Estimates, from a fitted model

For each compound: ML-estimated band gap [eV]; ML-estimated highest phonon frequency [meV]
VRbTl2Cl6: 2.04, 41.1
AgRb2AsSe4: 1.62, 35.4
HgLu2O4: 3.39, 83.7
DyCsSe2: 2.99, 22.2
AgBiSe0.08S1.92O8: 3.28, 147
H4I2O11F4: 3.47, 274
SrZn3Te4: 1.66, 25.0
GaN0.9999C0.0001: 3.37, 85.2
FeScS3 [Ama2, no. 40]: 0.97, 48.4
MoFe2S5: 0.98, 57.6
LiK3SiS4: 3.80, 75.3
Hg0.6Mg0.4Se: 1.17, 37.6
GeCdAg2S1.8Se2.2 [Pmn21, no. 31]: 1.78, 45.9
NaZn2Al0.06Ga0.94S4 [I-42m, no. 121]: 3.52, 48.5
Mg2Ge0.8C0.2: 0.71, 41.2
TeSn0.7859Ge0.1965: 0.31, 12.0
CaLiAs: 1.79, 46.2
Cd3Te0.98Ti0.02O6: 2.91, 88.3
Fe0.25Mg0.8Te: 1.95, 33.2
GaLiAs2S6: 2.47, 57.8
yttrium(III) selenide: 2.22, 27.7
LaSbTe2O: 0.64, 49.3
thallium lead trichloride: 3.49, 23.2
HgSbSe3 [R-3, no. 148]: 1.36, 29.5
Gd0.94Y0.06AlO3: 7.12, 92.8
SRuSe [Pa-3]: 1.14, 48.4
InAgZn2S4: 2.28, 42.5
Cs2WO3.11Cl2.89: 3.98, 119
CuCr0.68Ga0.32Se2: 0.84, 37.1
Sr0.2SePb0.8: 0.69, 12.4
CdP3O6: 5.22, 147
GaAs0.98N0.02: 1.27, 41.9